Estimates for ideal, clean interfaces

[ML-estimated r²SCAN+rVV10] I4/m Nb5Se4(110) on P63/m Nb3Se4(11-20): work of separation = 0.59 J/m²
[ML-estimated r²SCAN+rVV10] Pnma SrNbO3(100) on R-3m Bi(01-12): work of separation = 1.31 J/m²
[ML-estimated r²SCAN+rVV10] P213 RhSi(100) on Cmcm ZrGe2(010): work of separation = 2.61 J/m²
[ML-estimated r²SCAN+rVV10] film of I4/mmm OsAl2 (001) on Pa-3 ZnSe2 (100): work of separation = 1.99 J/m²